| crystal | space group | theory | effective mass of electrons [m0] |
|---|---|---|---|
| Na2PSeS2 | #12 | ML-r²SCAN | 0.66 |
| NaBa2ReO6 | #87 | ML-r²SCAN | 1.11 |
| C28H28Br2Y4S10Zn | P-1 | ML-r2SCAN+rVV10 | 6.7 |
| Co2MnS4 | Fd-3m | ML-r2SCAN+rVV10 | 0.81 |
| Rb2LaInPo4 | #166 | ML-r2SCAN+rVV10 | 0.29 |
| KIrHgH6 | #11 | ML-r²SCAN | 0.67 |
| Mg2HfSe4 | Cmmm | ML-r2SCAN+rVV10 | 0.45 |
| Li2TaSbO6 | #60 | ML-r²SCAN | 0.90 |
| Ca2MnRh2Se6 | #2 | ML-r²SCAN | 0.85 |
| Si7HgBr16Cl7 | P4/mmm | ML-r²SCAN | 3.7 |
| CaH2I | #69 | ML-r2SCAN+rVV10 | 0.70 |
| CdBe4Se5 | #119 | ML-r2SCAN+rVV10 | 0.41 |
| BaAg2SiTe3S | #1 | ML-r2SCAN+rVV10 | 0.36 |
| Cs4Rb3LiF8 | #166 | ML-r2SCAN+rVV10 | 0.50 |
| V2Se2BrCl | #30 | ML-r2SCAN+U+rVV10 | 3.6 |
| Er2Te4WO14 | #2 | ML-r²SCAN | 2.42 |